# Properties predicted by machine learning for materials that may not exist (not first-principles results)

compound	space group	system	method	remark	result
Co2CuGe3	P63/mcm	(11-22) surface	ML-r2SCAN	-	surface formation energy 1.3 J m-2
amorphous tantalum hafnium zinc barium oxide (Hf/(Ta+Hf+Zn+Ba) = 0.1, Zn/(Ta+Hf+Zn+Ba) = 0.09, Ba/(Ta+Hf+Zn+Ba) = 0.06)	-	-	ML-r2SCAN+rVV10	a learned potential made the glass	ρ 7.6 g cm⁻³
monoclinic Cr₂GeO₅	P2₁/c	-	ML-HSE06	-	estimated bandgap energy 4.2 eV
orthorhombic Ti₅Ga₅Fe₆B₄	I222	-	ML-r2SCAN	-	bulk elastic modulus 153 GPa
LaPuO5	C2/c	(10-1) surface, from the bulk band edges	ML-HSE06	-	E_vac − E_VBM 7.6 eV
Pnma GeS(100) on I4/mmm La₂O₂Te(103)	-	-	ML-r2SCAN+rVV10	this method failed a lab check	work per unit area to separate the interface into two free surfaces 0.6 J m-2
NaPtGe3	P4mm	(100) surface	ML-r2SCAN	-	surface formation energy 0.7 J m-2
hexagonal ZrOsGd	P6̄2m	neutral missing Gd atom (VGd), Gd-rich	ML-r2SCAN	-	formation enthalpy 3.1 eV